Calculated results with some random noise added

Task: estimate the approximate HSE06 result for Ga on the Al site in theta-Al2O3 in C2/m (remark: at or just beyond a band edge in HSE06).
Answer: thermodynamic charge transition level (0/-1) from the valence band 6.45 eV

Task: estimate the approximate HSE06 result for a nearest-neighbor pair of an Y_Al substitution and Y on the Al site in wurtzite AlN.
Answer: transition level above valence band (0/-1) 5.34 eV

Task: estimate the approximate HSE06 result for one Sc atom in place of a host Zr atom paired with Ca occupying one Zr site at nearest-neighbour distance in monoclinic ZrO2 in P21/c (remark: the host may rearrange around Ca_Zr–Sc_Zr(0); the host may rearrange around Ca_Zr–Sc_Zr(-1)).
Answer: 0/-1 ionization level above the VBM 1.66 eV

Task: estimate the approximate HSE06 result for a complex of phosphorus on the silicon site and an extra, interstitial hydrogen atom in β-Si3N4.
Answer: transition level for 0/-2 relative to the VBM 3.89 eV

Q: What does approximate HSE06 give for N at an interstitial site in the first coordination shell of a single N interstitial in monoclinic HfO2?
A: The transition level above valence band (-1/-2) is 3.53 eV.

Task: estimate the approximate HSE06 result for the P_Si-P_Si complex in silicon.
Answer: transition level above valence band (+2/+1) -0.55 eV

Task: estimate the approximate HSE06 result for C on O's site in Hf0.5Zr0.5O2 in hafnia's polar orthorhombic form, with Hf and Zr in alternate (001) planes.
Answer: +3/+2 ionization level above the VBM 2.31 eV